{"formula": "orthorhombic Gd3FeO6", "sg": "Cmc2_1", "case": "at 300 K", "xc": "ML-r2SCAN+U", "percentage of κ_lat carried by phonon coherences": 7}
{"formula": "monoclinic RbNa3Ac3LuTe8", "sg": "C2", "case": "at 300 K", "xc": "ML-r2SCAN+rVV10", "percentage of κ_lat carried by phonon coherences": 13}
{"formula": "La2S3", "sg": "Fddd", "case": "at 300 K", "xc": "ML-r2SCAN", "percentage of κ_lat carried by phonon coherences": 8}
{"formula": "rhombohedral CrN2MoO6", "sg": "R3", "case": "at 300 K", "xc": "ML-r2SCAN+U", "percentage of κ_lat carried by phonon coherences": 5}
{"formula": "rhombohedral In2SbVO6", "sg": "R3", "case": "at 300 K", "xc": "ML-r2SCAN+U", "percentage of κ_lat carried by phonon coherences": 7}
{"formula": "monoclinic Ba2MnZnCr2F14", "sg": "C2/c", "case": "at 300 K", "xc": "ML-r2SCAN+U", "percentage of κ_lat carried by phonon coherences": 34}
{"formula": "orthorhombic AgScTiS4", "sg": "Imma", "case": "at 300 K", "xc": "ML-r2SCAN", "percentage of κ_lat carried by phonon coherences": 17}
{"formula": "tetragonal BaDy2PbO5", "sg": "P4/mbm", "case": "at 300 K", "xc": "ML-r2SCAN", "percentage of κ_lat carried by phonon coherences": 20}
{"formula": "Ho2WO6", "sg": "P212121", "case": "at 300 K", "xc": "ML-r2SCAN", "percentage of κ_lat carried by phonon coherences": 12}
{"formula": "monoclinic Ba2CaCuAs2F14", "sg": "C2/c", "case": "at 300 K", "xc": "ML-r2SCAN+U", "percentage of κ_lat carried by phonon coherences": 45}
{"formula": "tetragonal Sr4ZrAlN5", "sg": "I4/mmm", "case": "at 300 K", "xc": "ML-r2SCAN", "percentage of κ_lat carried by phonon coherences": 9}
{"formula": "monoclinic bismuth dioxide (BiO2)", "sg": "C2/c", "case": "at 300 K", "xc": "ML-r2SCAN", "percentage of κ_lat carried by phonon coherences": 6}
{"formula": "monoclinic Ta3Ti2BeCoO13", "sg": "P2_1", "case": "at 300 K", "xc": "ML-r2SCAN", "percentage of κ_lat carried by phonon coherences": 11}
{"formula": "orthorhombic LaTeI", "sg": "Pmmn", "case": "at 300 K", "xc": "ML-r2SCAN+rVV10", "percentage of κ_lat carried by phonon coherences": 3}
{"formula": "monoclinic AgZnF4", "sg": "C2/m", "case": "at 300 K", "xc": "ML-r2SCAN", "percentage of κ_lat carried by phonon coherences": 10}
{"formula": "Bi3NiAlS7", "sg": "P63", "case": "at 300 K", "xc": "ML-r2SCAN", "percentage of κ_lat carried by phonon coherences": 21}
{"formula": "monoclinic CaTiTeO6", "sg": "P2_1", "case": "at 300 K", "xc": "ML-r2SCAN", "percentage of κ_lat carried by phonon coherences": 7}
{"formula": "rhombohedral NaErSe2", "sg": "R-3m", "case": "at 300 K", "xc": "ML-r2SCAN", "percentage of κ_lat carried by phonon coherences": 2}
{"formula": "rhombohedral K2Rb3Er3Cu6S10", "sg": "R-3m", "case": "at 300 K", "xc": "ML-r2SCAN+rVV10", "percentage of κ_lat carried by phonon coherences": 17}
{"formula": "trigonal BiInTeO6", "sg": "P-31c", "case": "at 300 K", "xc": "ML-r2SCAN", "percentage of κ_lat carried by phonon coherences": 8}
{"formula": "Al2GeS4", "sg": "C2/m", "case": "at 300 K", "xc": "ML-r2SCAN", "percentage of κ_lat carried by phonon coherences": 23}
{"formula": "monoclinic SrSi(PO4)2", "sg": "C2/c", "case": "at 300 K", "xc": "ML-r2SCAN", "percentage of κ_lat carried by phonon coherences": 9}
{"formula": "tetragonal Cd3BeSe4", "sg": "I-42m", "case": "at 300 K", "xc": "ML-r2SCAN+rVV10", "percentage of κ_lat carried by phonon coherences": 2}
{"formula": "triclinic C2H14F2Fe2N2O10S2", "sg": "P-1", "case": "at 300 K", "xc": "ML-r2SCAN+U", "percentage of κ_lat carried by phonon coherences": 31}
{"formula": "rhombohedral Sr2PrTaO6", "sg": "R-3", "case": "at 300 K", "xc": "ML-r2SCAN", "percentage of κ_lat carried by phonon coherences": 30}
{"formula": "ZnAs2P15", "sg": "C2/m", "case": "at 300 K", "xc": "ML-r2SCAN+rVV10", "percentage of κ_lat carried by phonon coherences": 5}
{"formula": "orthorhombic Sr3NbP3O", "sg": "Pnma", "case": "at 300 K", "xc": "ML-r2SCAN+rVV10", "percentage of κ_lat carried by phonon coherences": 4}
{"formula": "Hf2N2Se", "sg": "P63/mmc", "case": "at 300 K", "xc": "ML-r2SCAN", "percentage of κ_lat carried by phonon coherences": 1}
{"formula": "rhombohedral Ba4CoRe2O12", "sg": "R-3m", "case": "at 300 K", "xc": "ML-r2SCAN+U", "percentage of κ_lat carried by phonon coherences": 11}
{"formula": "hexagonal Be4Ge2B3N11", "sg": "P-62m", "case": "at 300 K", "xc": "ML-r2SCAN", "percentage of κ_lat carried by phonon coherences": 1}
{"formula": "tetragonal SrAg2Se2", "sg": "I4_1/amd", "case": "at 300 K", "xc": "ML-r2SCAN", "percentage of κ_lat carried by phonon coherences": 21}
{"formula": "monoclinic K2Cu3Zn(PO4)3F", "sg": "P2_1/m", "case": "at 300 K", "xc": "ML-r2SCAN", "percentage of κ_lat carried by phonon coherences": 36}